Machine-learning estimates, not calculations

crystal & symmetry & system & method & remark & result \\
\hline
TiO2 & - & interstitially diffusing I [+1], anatase & surrogate r2SCAN & - & kinetic barrier to long-range diffusion 1.1 eV \\
m-HfO2 & - & complex of Sc replacing a Hf atom and a Si_Hf substitution & ML-HSE06 & shallow levels aren't counted & (+1/0) level measured from the valence band maximum 0.5 eV \\
TaN & P-6m2 & Na_N–V_N pair, WC-type & ML-estimated r2SCAN & - & diffusion barrier 4.3 eV \\
monoclinic ZrO2 & - & complex of magnesium in place of one zirconium atom and an extra, interstitial nitrogen atom & ML-HSE06 & shallow levels aren't counted & location of ε(0/-1) above the valence band edge 2.64 eV \\
4H-SiC & P63mc & Sc-on-Si substitution and Cl occupying one C site on neighbouring sites & estimated HSE06 & shallow levels aren't counted & ε(+1/0) − E_V 2.6 eV \\
rutile GeO2 & P42/mnm & nearest-neighbor pair of tin in place of one germanium atom and a molybdenum atom occupying a germanium site & surrogate HSE06 & - & binding energy, neutral complex from neutral partners 0.03 eV \\
corundum (Al2O3) & - & Sr_Al-V_O complex & ML-estimated HSE06 & - & binding energy (positive if they attract) (Sr_Al(-1) + v_O(+2) → Sr_Al–v_O(+1)) 3.04 eV \\
zinc-blende GaAs & F-43m & Ge_Ga-Co_i pair & estimated HSE06 & shallow levels aren't counted & thermodynamic charge transition level (+2/0) from the valence band 1.23 eV \\
Ga1 N1 & - & Br on the N site neighboring an interstitial vanadium atom & surrogate HSE06 hybrid DFT & shallow levels aren't counted & (4+/3+) transition level above the valence band 1.39 eV \\
zinc-blende CdTe & - & Hf_Cd substitutional defect with Br on the Te sublattice as its nearest neighbour & surrogate HSE06 & shallow levels aren't counted & (+3/+1) level measured from the valence band maximum 1 eV \\
SiO2 & P3221 & interstitial C diffusion, α-quartz, charge +2 & surrogate r2SCAN & - & kinetic barrier to long-range diffusion 1.93 eV \\
InGaZnO4 & P2/m & Hf on Zn's site next to P on Ga's site, an ordered alloy & ML-HSE06 & - & pair binding energy at total charge +4 -0.91 eV \\
diamond & - & complex of a Ge atom occupying a C site and a Fe_i interstitial & ML-HSE06 & - & binding energy (positive if they attract) (Fermi level at the valence band's top) 0.37 eV \\
germanium & - & substitutional beryllium on the germanium sublattice next to phosphorus on the germanium site & estimated HSE06 & - & reaction energy gain for Be_Ge(-2) + P_Ge(+1) → Be_Ge–P_Ge(-1) 0.74 eV \\
silicon & - & Na_i defect as a nearest neighbour of the Co interstitial & ML-estimated HSE06 & - & defect-pair binding energy for Co_i(0) + Na_i(+1) + e⁻ → Co_i–Na_i(0) 0.23 eV \\
wurtzite AlN & - & I substituting for N and a single Ga atom replacing Al side by side & estimated HSE06 & - & complex binding energy, Ga_Al(0) + I_N(+2) → Ga_Al–I_N(+2) 0.16 eV \\
bixbyite In2O3 & Ia-3 & interstitial N atom directly beside substitutional B on the In site & ML-predicted HSE06 & - & binding energy in the neutral charge state 1.25 eV \\
β-Ga2O3 & - & nearest-neighbour configuration of a single Ga interstitial and an extra N atom between lattice sites & estimated HSE06 & shallow levels aren't counted & ε(+2/0) referenced to the valence band edge 4.09 eV \\
cubic Sc2O3 & Ia-3 & first-neighbour pair formed by interstitial Ni and one C atom in place of a host O atom & estimated HSE06 & shallow levels aren't counted & transition level above valence band (+4/+2) 2.52 eV \\
zinc-blende ZnS & - & Te at a S site paired with a H atom at an interstitial site & ML-HSE06 & - & association energy for Te_S(0) + H_i(-1) → Te_S–H_i(-1) 0.27 eV \\